TaCoSr$_{2}$O$_{6}$ (space group Fm$\bar{3}$m, No. 225), nitrogen replacing oxygen / ML-r2SCAN with HSE06 band edges (remark: further charges may be stable) / (−/0) thermodynamic transition level above the valence band edge 2.03 eV
rhombohedral MgZrN<sub>2</sub> (space group R-3m), Nb replacing Zr / ML-r2SCAN with HSE06 band edges (remark: further charges may be stable) / (−/0) thermodynamic transition level above the valence band edge 2.20 eV
orthorhombic Cs<sub>2</sub>Mg<sub>3</sub>GeSb<sub>2</sub>As<sub>2</sub> (space group Pca2<sub>1</sub>) / ML-r²SCAN / E<sub>f</sub> -0.61 eV atom⁻¹
triclinic ZnCu<sub>2</sub>P<sub>3</sub>N<sub>6</sub>O<sub>6</sub> (-1 1 1) surface (space group P-1), from the bulk band edges / ML-r2SCAN+rVV10 / ionization potential (IP) 6.97 eV
F-43m AlSb(110) on R-3m NaTlO2(10-14) / ML-r2SCAN+rVV10 with HSE06 band edges / ΔE<sub>v</sub> (film relative to the substrate) 2.03 eV
Cs3CePu2S6 (space group C2/m), Cl on S's site / ML-DD-RSH-CAM (remark: further charges may be stable) / (−/0) thermodynamic transition level above the valence band edge 3.27 eV
triclinic Ba<sub>4</sub>La<sub>4</sub>AlTi<sub>7</sub>O<sub>21</sub>P<sub>3</sub> (1 0 3) surface (space group P1) / ML-r²SCAN / γ<sub>surf</sub> 1.08 J m⁻²
hexagonal Zr<sub>5</sub>Si<sub>3</sub>N (space group P6<sub>3</sub>/mcm) / ML-r²SCAN / incompressibility 156 GPa
orthorhombic GeF<sub>2</sub>(100)/rhombohedral RbHoSe<sub>2</sub>(11-20) stack / ML-r2SCAN+rVV10 (remark: this method failed a lab check) / work of separation per unit area 0.69 J m⁻²
K<sub>0.5</sub>Na<sub>0.5</sub>NbO<sub>3</sub>/SrZr<sub>0.5</sub>Sn<sub>0.5</sub>O<sub>3</sub>, (001) orientation, at the in-plane lattice constant of SrHfO<sub>3</sub> / an ML model of a dielectric-dependent hybrid + SOC (remark: this method failed a lab check) / ΔE<sub>c</sub> (second layer relative to the first layer) 3.07 eV
PbMg$_{2}$GeN$_{4}$ (space group Pmn2$_{1}$, No. 31), lead-site vacancy / ML-r2SCAN with HSE06 band edges (remark: further charges may be stable) / (−/0) thermodynamic transition level above the valence band edge 1.88 eV
monoclinic gadolinium tantalate (GdTaO<sub>4</sub>) (space group P2/c) / ML-r²SCAN / incompressibility 162 GPa